SrSiN2(111) slab [Cmce], from the bulk band edges by ML-r²SCAN → electron affinity -0.20 eV
Na2PtCl6(10-11) slab [R-3], from the bulk band edges by ML-r²SCAN+rVV10 → electron affinity 5.28 eV
NdGa3(BO3)4 [R32], (01-12) surface, from the bulk band edges by ML-HSE (remark: 4f levels left out) → electron affinity 1.55 eV
KInI4 [P21/c], (001) surface, from the bulk band edges by ML-r²SCAN+rVV10 → electron affinity 3.69 eV
La3CrO6(0001) slab [R-3], from the bulk band edges by ML-HSE → electron affinity -0.35 eV
C2H4GdN8S2 [P-1], (10-1) surface, from the bulk band edges by ML-r²SCAN+rVV10 → electron affinity 3.62 eV
KLaSe2(10-14) slab [R-3m], from the bulk band edges by ML-r²SCAN+rVV10 → electron affinity 2.54 eV
Zn2BeCdSe4(101) slab [I-42m], from the bulk band edges by ML-r²SCAN+rVV10 → electron affinity 4.07 eV
CuMgVO4(150) slab [Cmcm], from the bulk band edges by ML-r²SCAN → electron affinity 4.16 eV
CaPdF6(110) slab [I41/acd], from the bulk band edges by ML-r²SCAN → electron affinity 7.14 eV
TmOBr(101) slab [P4/nmm], from the bulk band edges by ML-r²SCAN (remark: 4f levels left out) → electron affinity 1.95 eV
TeIn2S4(110) slab [P4/nnc], from the bulk band edges by ML-r²SCAN → electron affinity 3.74 eV
BeWF6(01-12) slab [R-3], from the bulk band edges by ML-r²SCAN+U → electron affinity 5.20 eV
Si3Ge7O20 [Cmmm], (010) surface, from the bulk band edges by ML-r²SCAN → electron affinity 5.06 eV
Pb2(HF2)(PF6)F2(111) slab [P-1], from the bulk band edges by ML-r²SCAN+rVV10 → electron affinity 2.28 eV
Y2SeS2(101) slab [Pnma], from the bulk band edges by ML-HSE → electron affinity 4.81 eV
AgBe2GaSe4(001) slab [I-42m], from the bulk band edges by ML-r²SCAN+rVV10 → electron affinity 3.47 eV
PdGeSeS2 [C2/m], (100) surface, from the bulk band edges by ML-HSE → electron affinity 4.43 eV
FrGaTe2(001) slab [I4/mcm], from the bulk band edges by ML-HSE → electron affinity 2.73 eV
Ca3B2S6(20-1) slab [C2/c], from the bulk band edges by ML-HSE → electron affinity 2.53 eV
GeNiTeO6(10-12) slab [P-31c], from the bulk band edges by ML-r²SCAN → electron affinity 5.40 eV
La2ZrO5 [Pnma], (001) surface, from the bulk band edges by ML-HSE → electron affinity 0.77 eV
In7AlSb8 [F-43m], (100) surface, from the bulk band edges by ML-r²SCAN → electron affinity 4.14 eV
TiO(SeO4) [Pnma], (101) slab, from the bulk band edges by ML-r²SCAN → electron affinity 6.18 eV